Approximate values from a learned model for materials that may not exist (not first-principles results).

Formula; Theory; Remark; Metal gate effective work function [eV]
a-HfO2 with an Ag3C metal gate; ML-r2SCAN; "a learned potential made the glass; this method failed a lab check"; 4.11
a-HfO2 with a crystalline Mo3NbN4 metal gate; ML-r2SCAN; "a learned potential made the glass; this method failed a lab check"; 3.87
a-Al2O3 with a Bi3Co metal gate, interfacial oxygen 2 nm⁻²; ML-r2SCAN; "a learned potential made the glass; this method failed a lab check"; 4.63
a-HfSiO4 with a Re3Mg metal gate; ML-r2SCAN; "a learned potential made the glass; this method failed a lab check"; 3.80
a-HfO2 with a largely disordered CrHf metal gate, interfacial oxygen 2 nm⁻²; ML-r2SCAN; "a learned potential made the glass; this method failed a lab check"; 3.56
a-ZrO2 with a crystalline WNb metal gate; ML-r2SCAN; "a learned potential made the glass; this method failed a lab check"; 3.78
a-Al2O3 with a largely disordered LuTi metal gate; ML-r2SCAN; "a learned potential made the glass; this method failed a lab check"; 3.29
a-HfO2 with a ReY metal gate; ML-r2SCAN; "a learned potential made the glass; this method failed a lab check"; 3.29